- Y2Ag4Al3Sn (P-4m2): ML-DFT-r2SCAN predicted band gap 0.00 eV
- AlGaN₂(10-10)/Pd₅In₃ interface: ML-r²SCAN with HSE06 band edges (remark: this method failed a lab check) electron barrier 2.28 eV
- CeNiP2 (Cmcm), (041) surface: ML-DFT-r2SCAN surface energy 1.10 J/m2
- amorphous Al53La19Y18Hf10 oxynitride with 10% N: ML-r²SCAN with HSE06's shift (remark: a learned potential made the glass; this method failed a lab check) predicted Tauc gap 4.77 eV
- amorphous 46B₂O₃-43.8SiO₂-10.2SrO (mol%): ML-DFT-r2SCAN (remark: a learned potential made the glass) static dielectric constant 4.38
- ZnTe(110)/TaRh₃ interface: ML-DFT-r2SCAN interface energy 1.11 J/m²
- Fe3 H6 Na1 O14 S2 (R-3m, no. 166): ML-r²SCAN+U and HSE06 static permittivity 10.2
- barium indium telluride Ba₂In₂Te₅ (C2, no. 5), (201) surface: an ML model of the study of adsorption in HSE06+D4 (starting from r²SCAN+rVV10's structures) adsorption energy of O by HSE06+D4 1.19 eV
- VH3(IO3)6 (P-1): ML-DFT-r2SCAN predicted band gap 1.92 eV
- copper tin fluoride CuSnF₆ (R-3, no. 148), (01-12) surface: ML-DFT-r2SCAN ionization energy 8.54 eV
- holmium scandium telluride HoSc₂Te (Cmcm, no. 63), (130) surface: ML-DFT-PBEsol surface energy 1.06 J/m2
- potassium lead chloride K₄PbCl₆ (R-3c, no. 167), (11-20) surface: ML-DFT-r2SCAN surface energy 0.19 J/m2
- V(110) on LaAlO3(10−14) (rhombohedral perovskite structure): ML-r²SCAN+rVV10 with HSE06 band edges electron barrier 1.05 eV
- InAs0.5Sb0.5/In0.25Al0.75As0.375Sb0.625 on In0.875Ga0.125As0.8125P0.1875(001): ML-HSE06 with spin–orbit coupling (remark: this method failed a lab check) hole barrier from the first layer into the second 0.40 eV
- Ni1 S1 Se1 Zn1 (R3m, no. 160): ML-DFT-r2SCAN predicted band gap 0.03 eV
- Hg1 In7 S2 Te6 (C2, no. 5): ML-DFT-r2SCAN shear modulus 10.5 GPa